Every entry in this file is a machine-learned estimate of what the listed functional would return, not a calculated or measured result. Some random noise has been added.

[ML-predicted r²SCAN] The solute segregation energy (energy with the dopant at its preferred interface site less that with it in the semiconductor) for the vanadium interstitial at the interface of SiGe(110) with an overlayer of RhSi (FeSi type) (remark: an idealized interface) is about -2.1 eV.
ML-predicted r²SCAN predicts the dopant segregation energy (positive if the dopant prefers the semiconductor interior to every interface site) for N occupying one Si site at the buried interface of Y<sub>5</sub>Ge<sub>3</sub>-covered Si(111) (remark: an idealized interface) to be about -3.7 eV.
The minimum segregation energy (interface minus semiconductor interior, at the most favourable site) obtained with ML-predicted r²SCAN for substitutional In on the Si site at the buried interface of Ni<sub>3</sub>Ge (Cu3Au type)-covered Si(110) (remark: an idealized interface) is -1.5 eV.
Checked the ML-predicted r²SCAN segregation energy for Cr at an interstitial site at an interface site in the Y<sub>0.6</sub>B<sub>0.4</sub>O<sub>1.5</sub>/Si(100) stack (remark: an idealized interface; a learned potential made the glass) and got 0.3 eV.
ML-predicted r²SCAN predicts the segregation energy (energy change on moving the dopant from inside the semiconductor to its most stable interface site) for C<sub>49</sub>-TiSi<sub>2</sub> (C49) on SiGe(100) with Hf at an interstitial site at the interface (remark: an idealized interface) to be about -2.6 eV.
For the CoSi/SiGe(100) interface with the Pd interstitial (remark: an idealized interface), the segregation energy (minimum dopant energy over interface sites minus its energy within the semiconductor) expected from ML-predicted r²SCAN is -1.5 eV.
This section concerns interstitial Co sitting between the Ca<sub>0.8</sub>Ge<sub>0.2</sub>O<sub>1.2</sub> film and the SiGe(100) surface (remark: an idealized interface; a learned potential made the glass), whose bulk-to-interface transfer energy (dopant energy at the best interface site minus that in the semiconductor) in ML-predicted r²SCAN is about 0.0 eV.
